Surrogate-model predictions

Pm-3m Ca3SnO (100) on Fm-3m RbBr (100) | ML-predicted r2SCAN+rVV10 | ideal work of separation 0.4 J/m²
P63/m Nb3S4(11-20) on F-43m GaAs(110) | ML-predicted r2SCAN+rVV10 (remark: this method failed a lab check: work of separation) | ideal work of separation 0.4 J/m²
Pnma Ir2Si (010) on Pnma Sb2S3 (101) | ML-predicted r2SCAN+rVV10 (remark: this method failed a lab check: work of separation) | ideal work of separation 1.6 J/m²
Fm-3m Ag (100) on I4/mcm Fe2B (101) | ML-predicted r2SCAN+rVV10 | ideal work of separation 2.2 J/m²
R-3m MoB2 (01-12) on R-3m RbLuS2 (0001) | ML-predicted r2SCAN+rVV10 (remark: this method failed a lab check: work of separation) | ideal work of separation 0.6 J/m²
P6_3/mmc Ti2GaC (0001) on Fm-3m ThN (111) | ML-predicted r2SCAN+rVV10 | ideal work of separation 3.7 J/m²
Pm-3m PrMg (110) on P31c Si3N4 (10-10) | ML-predicted r2SCAN+rVV10 (remark: this method failed a lab check: work of separation) | ideal work of separation 3.1 J/m²
Ibam SiSe2 (110) on Fm-3m MgO (100) | ML-predicted r2SCAN+rVV10 | ideal work of separation 0.2 J/m²